# Properties predicted by machine learning for possibly hypothetical materials (not calculations)

triclinic ordered K1.25Rb0.75MoO4 (P1, no. 1), Rb monovacancy (V_Rb), in the growth that favours it most by ML-r2SCAN with HSE06 band edges (remark: further charges may be stable) -> formation energy with the Fermi level at midgap 0.42 eV
orthorhombic CsCuHfS3 (cesium copper hafnium sulfide) (Pnma, no. 62), substitutional Cl on the S site (Cl_S), in the growth that favours it most by ML-r2SCAN+rVV10 with HSE06 band edges (remark: further charges may be stable) -> formation energy with the Fermi level at midgap 0.66 eV
monoclinic TmLaO3 (thulium lanthanum oxide) (C2/c, no. 15), interstitial O (O_i), in the growth that favours it most by ML-r2SCAN with HSE06 band edges (remark: further charges may be stable) -> formation energy with the Fermi level at midgap -0.03 eV
cubic Ca3GeO (Pm-3m, no. 221), substitutional La on the Ca site (La_Ca), in the growth that favours it most by ML-r2SCAN with HSE06 band edges (remark: further charges may be stable) -> formation energy with the Fermi level at midgap 0.35 eV